However they are worded, all statements below give machine-learned estimates of the named method's results, not calculations or measurements. Some random noise has been added.

We report the estimated HSE06 pairing energy (isolated neutral defects minus neutral pair, positive if bound) for interstitial Pt next to a single B atom replacing Si in silicon as 1.0 eV.
Here the interstitial trapping energy for the defect in silicon made by adding the W_i defect to a complex of one vacancy and three Sn on adjoining lattice sites (remark: all defects neutral) is given by estimated HSE06 as 2.12 eV.
In the case of Nb at a site normally held by Ge and one Cu atom in place of a host Si atom in adjacent positions in the SiGe, ordered as zinc blende (the real alloy is random) lattice, the binding energy (cost of moving the two defects far apart, all species neutral) from estimated HSE06 is 2.08 eV.
Within the estimated HSE06 approximation, the total binding energy (neutral cluster relative to all its separate neutral parts, positive if bound) for a vacancy whose nearest neighbours include one In and three Se in silicon takes the value 9.1 eV.
In estimated HSE06, the pair stabilization energy (energy saved by combining two neutral defects into a neutral complex) associated with the 1NN complex of O at an interstitial site with S on the Si sublattice in SiGe is about 0.9 eV.
Within estimated HSE06, the binding energy for one Al atom in place of a host Si atom as a nearest neighbour of substitutional In on the Ge site in SiGe (F-43m) (remark: all defects neutral) comes to -0.05 eV.
In the case of germanium containing an interstitial F atom attached to a monovacancy with two S substituted in its first shell, the trapping energy (energy released when the neutral cluster binds one more neutral interstitial) from estimated HSE06 is about 1.91 eV.
For the total neutral-cluster binding energy for a complex of one vacancy and one Sb and three Mg on adjoining lattice sites in Si (Fd-3m), the estimated HSE06 value is 6.8 eV.
Method: estimated HSE06; property: sequential binding energy (energy with which the preformed neutral cluster holds one further neutral interstitial); structure: Si containing interstitial Ru attached to a single Ge3V defect; value: 3.79 eV.
According to estimated HSE06, the binding energy (neutral pair relative to its separate neutral parts, positive if bound) for the Li_i defect with one Ni atom in place of a host Ge atom as its nearest neighbour in SiGe, ordered as zinc blende (the real alloy is random) equals 1.3 eV.
Entry for a complex of interstitial Cr and an extra Mo atom between lattice sites at nearest-neighbour separation in Si (Fd-3m): estimated HSE06 neutral binding energy (referenced to the two isolated neutral defects, positive if pairing is favoured) = 1.2 eV.
Here the total cluster binding energy for the Se2Ga2V complex in Si (remark: all defects neutral) is given by estimated HSE06 as 8.0 eV.
The estimated HSE06 value of the binding energy for a pair of adjacent defects in Ge comprising an interstitial vanadium atom and one As atom in place of a host Ge atom (remark: all defects neutral) is about 0.3 eV.
Here the pair dissociation energy (energy needed to split the neutral pair into isolated neutral defects) for Si (Fd-3m) containing substitutional Ag and the O interstitial as nearest neighbours is given by estimated HSE06 as about 0.6 eV.
For the nearest-neighbour pair of an extra N atom between lattice sites and a single Re atom replacing Si in Si (remark: all defects neutral), the estimated HSE06 defect-pair binding energy is 1.47 eV.
What does estimated HSE06 give for the incremental binding energy (separate cluster and interstitial minus the combined complex, all neutral) of a vacant site bordered by four P in substitutional positions in Si with one Li atom in an interstitial position attached? 2.54 eV.
The estimated HSE06 association energy (energy released on pairing, with all species neutral) for the 1NN complex of a single Ta interstitial with the La-on-Ge substitution in SiGe, ordered as zinc blende (the real alloy is random) is 2.2 eV.
